Calculated results with some random noise added

With approximate HSE06, we obtain for a single B atom replacing C paired with Mg on the Si sublattice at nearest-neighbour distance in 4H-SiC (space group P63mc) (remark: B_C–Mg_Si can rearrange into a lower defect) a binding energy (positive if they attract) (B_C(-1) + Mg_Si(-1) → B_C–Mg_Si(-2)) of 0.36 eV.